Crystal & Symmetry & Theory & Maximum shear piezoelectric coefficient d [pC/N] \\
\hline
K4SrCa3P12O36 & P-6c2 & ML-r2SCAN meta-GGA & 6.5 \\
tetragonal Zn$_7$Be$_7$Sc$_3$O$_{19}$ & No. 122 & ML-r2SCAN meta-GGA & 1.53 \\
orthorhombic HgBaSiSe$_4$ & No. 40 & ML-r2SCAN+rVV10 and r2SCAN & 12.0 \\
Sr3CaHf4O12 & Pm & ML-r2SCAN meta-GGA & 2.71 \\
rhombohedral Co$_3$Mg$_2$LiH$_8$ & No. 160 & ML-r2SCAN+U and HSE06 & 5.5 \\
Sr3Y2Sc2Mn2Cd3O16 & Amm2 & ML-r2SCAN+U and HSE06 & 5.3 \\
rhombohedral Al$_7$F$_{10}$ & No. 155 & ML-r2SCAN+rVV10 and r2SCAN & 6.7 \\
Sr6Ni5O15 & R32 & ML-r2SCAN+U and HSE06 & 3.7 \\
hexagonal CoK$_6$Se$_4$ & No. 186 & ML-r2SCAN+rVV10 and HSE06 & 32.2 \\
tetragonal GaCdAsS & No. 111 & ML-r2SCAN+rVV10 and r2SCAN & 3.6 \\
HgBeO2 & Pna21 & ML-r2SCAN meta-GGA & 10.5 \\
LaScCF2 & P3m1 & ML-r2SCAN meta-GGA & 18.8 \\
tetragonal TaLi$_2$AgTe$_4$ & No. 111 & ML-r2SCAN meta-GGA & 10.9 \\
GaScO3 & R32 & ML-r2SCAN meta-GGA & 5.2 \\
BiInO3 & Pna21 & ML-r2SCAN meta-GGA & 48 \\
tetragonal MgCaO$_2$ & No. 122 & ML-r2SCAN meta-GGA & 54 \\